Properties predicted by machine learning for materials that may not exist (not first-principles results):

KMo2O2P5 (space group P-1) / ML-DFT-HSE06 / predicted band gap 1.6 eV
TiN(001) on MoO2(010) (tugarinovite structure) / ML-r2SCAN+rVV10 (remark: this method failed a lab check) / work of separation 1.5 J m-2
K₂MgHfTe₄ (space group P2/m, no. 10) / ML-r2SCAN+rVV10 / B0 33 GPa
FeGe₂ (space group P4/mmm, no. 123), Fe and Ge on each other's sites, charge: 0 / ML-DFT-r2SCAN / antisite pair formation energy (nearby sites) 2.8 eV
BeS (space group F-43m), Li on Be's site / an ML model of the study of a defect (r2SCAN, against HSE06's band edges) (remark: further charges may be stable) / defect formation energy E_f (EF at midgap, most favorable chemical potentials) 0.3 eV
amorphous Mn42Mg38Sr20 oxide / ML-DFT-r2SCAN (remark: a learned potential made the glass) / dielectric constant κ (static) 12
Cs₃MnF₇ (space group P4/mbm, no. 127), (100) slab, from the bulk band edges / ML-r2SCAN+U / IP 6.2 eV
a-SiO₂/(Pm,Gd)Ox/a-HfO₂ (Pm:Gd = 75:25 in the interlayer) / ML-DFT-r2SCAN (remark: a learned potential made the glass; this method failed a lab check; the HfO2 is largely crystalline) / threshold voltage shift -0.53 V
La₂Cr₃Ag₅F₂₀ (space group P2₁/c, no. 14) / ML-r2SCAN+U / B0 61 GPa
AsTeF (space group R3m, no. 160), (011̄8) slab / ML-r2SCAN+rVV10 / surface energy σ 0.3 J m-2
TiCoGa₅ (space group P4/mmm, no. 123) / ML-DFT-r2SCAN / intrinsic resistivity at 300 K 19 uOhm cm
RePd₃Ga₄ (space group R3, no. 146), (101̄1) slab / ML-DFT-r2SCAN / H adsorption energy (r2SCAN) -0.5 eV
La4Ga2IrOs (space group P31m) / ML-DFT-r2SCAN / shear modulus of elasticity 15 GPa
Mg₃(SO₄)₂(MoO₄) (space group I4₁/amd, no. 141), (100) slab / ML-DFT-r2SCAN / IP 7.8 eV
Sc₄AsW₃S₉ (space group P3̄, no. 147), (0001) slab / ML-r2SCAN+rVV10 / work function Φ 5.6 eV
tungsten diselenide monolayer/rhodium(100) / ML-r2SCAN+rVV10 / work of separation without relaxation 1.4 J m-2
Sc₃AsSe₃ (space group P6₃/m, no. 176), for T = 300 K / ML-r2SCAN+rVV10 / isotopically pure lattice thermal conductivity 4 W/(m·K)
Cs₃RbNi₄Sb₄ (space group Pc, no. 7) / ML-r2SCAN+rVV10 / shear modulus of elasticity 12 GPa
crystalline Ti3ReC4 on amorphous ZrO2 with 4.5 O/nm² between them / ML-DFT-r2SCAN (remark: a learned potential made the glass) / ideal work of separation with unrelaxed surfaces 3.7 J m-2
K₃CuF₇ (space group Cm, no. 8) / ML-DFT-r2SCAN / effective mass of holes 16 mₑ
phosphorene monolayer/antimony(0001) / ML-r2SCAN+rVV10 / work of separation without relaxation 0.3 J m-2
thallium(0001) coating on PtCoO₂(011̄2) (delafossite type) / ML-r2SCAN+rVV10 (remark: this method failed a lab check) / work of separation 1.4 J m-2
Ca₅LaPt₆ (space group Cmmm, no. 65) / ML-DFT-r2SCAN / plasma energy ħω_p 4.1 eV
Mg₄Pt₂GeSi (space group P6̄m2, no. 187) / ML-DFT-r2SCAN / predicted band gap 0.0 eV